| Compound | Symmetry | Case | Method | Result |
|---|---|---|---|---|
| NbMo$_3$PRh$_{19}$W$_3$ | #139 | - | ML-r2SCAN | G 150 GPa |
| MgIn3SnP5 | P1 | - | ML-r²SCAN+rVV10 | G 31.5 GPa |
| Ba$_2$NH(0001) | #166 | from the bulk band edges | ML-r2SCAN | IP 3.51 eV |
| BaLaZnVO6 | P1 | - | ML-HSE06 | predicted electronic band gap 3.71 eV |